ML estimates for possibly hypothetical materials

With ML-DFT (r2SCAN), we obtain for the cobalt thallium tin sulfide Co<sub>3</sub>TlSnS<sub>2</sub> in No. 166 (at 300 kelvin) a phonon frequency below which 90% of the heat is carried of 236 cm^-1.
With ML-DFT (r2SCAN), we obtain for CaIO<sub>2</sub>Sb in No. 63 (at 300 kelvin) a phonon frequency below which 90% of the heat is carried of 316 cm^-1.